Machine-learning estimates, not calculations

{"formula": "InGaZnO4", "sg": "P2/m", "case": "one Na atom in place of a host Ga atom immediately neighbouring Si occupying one In site, an ordered alloy", "xc": "estimated HSE06", "energy released by the reaction Na_Ga(-1) + Si_In(+1) → Na_Ga–Si_In(0) [eV]": 0.94}
{"formula": "α-Al2O3", "case": "single Lu atom replacing Al and Sn on the Al sublattice on neighbouring sites", "xc": "surrogate HSE06", "pair binding energy for a Fermi level at the valence band's top [eV]": -0.29}
{"formula": "CuAu-type InGaAs2", "case": "C on the As site paired with I on the As site, an ordered alloy", "xc": "surrogate HSE06", "binding energy evaluated at the valence band's top [eV]": 0.57}
{"formula": "Hf0.5Zr0.5O2 in hafnia's polar orthorhombic form, with Hf and Zr in alternate (001) planes", "case": "La on the Hf site paired with substitutional Li on the Zr sublattice", "xc": "ML-predicted HSE06", "E_B (neutral) [eV]": 1.44}
{"formula": "monoclinic HfO2", "sg": "P21/c", "case": "Cu interstitial next to As at a site normally held by Hf", "xc": "ML-HSE06", "charge-neutral pair binding energy [eV]": 3.02}
{"formula": "wurtzite ZnO", "case": "Y substituting for Zn beside C in place of one O atom", "xc": "ML-HSE06", "energy gain upon C_O(-1) + Y_Zn(+1) → C_O–Y_Zn(0) [eV]": 0.69}
{"formula": "orthorhombic Si2N2O", "case": "C replacing an O atom next to a H interstitial", "xc": "ML-estimated HSE06", "binding energy evaluated at mid-gap [eV]": 3.45}
{"formula": "monoclinic ZrO2", "sg": "P21/c", "case": "Si on O's site next to a vacancy of O", "xc": "ML-HSE06", "binding energy of the complex formed via Si_O(-2) + v_O(+1) → Si_O–v_O(-1) [eV]": 1.37}
{"formula": "2H-AlN", "case": "iron substituting for aluminum paired with an iron atom occupying an aluminum site", "xc": "estimated HSE06", "binding energy (positive if they attract) (Fe_Al(0) + Fe_Al(0) → Fe_Al–Fe_Al(0)) [eV]": 0.2}
{"formula": "zinc-blende InP", "sg": "F-43m", "case": "Ag at an In site next to a vacancy on the P site", "xc": "ML-HSE06", "binding energy (attraction positive) for Ag_In(-2) + v_P(+1) → Ag_In–v_P(-1) [eV]": 1.35}
{"formula": "3C-SiC", "case": "fluorine replacing a carbon atom next to antimony at a carbon site", "xc": "estimated HSE06", "binding energy with the Fermi level at the valence band's top [eV]": -0.85}
{"formula": "c-boron nitride", "case": "complex of interstitial sodium and interstitial vanadium", "xc": "estimated HSE", "binding energy (> 0 is attractive) for Fermi energy at mid-gap [eV]": -0.28}